Learned estimates of DFT results for real and hypothetical materials (not calculations):

According to ML-r²SCAN, a Tb3CoGaS7(31-40) slab in #173 (from the bulk band edges) (remark: 4f levels left out) has an ionization potential of 5.61 eV.
According to ML-r²SCAN, a ReSi gate on amorphous SiO2 (remark: a learned potential made the glass) has a unrelaxed work of separation of 0.48 J/m².
At the ML-r²SCAN level, AgBe2GaS4 in #121 shows a shear modulus of 39.0 GPa.
At the ML-r²SCAN+rVV10 with HSE06 band edges level, Ru(0001) on CuAlO2(01−12) (delafossite structure) shows an electron barrier of 1.85 eV.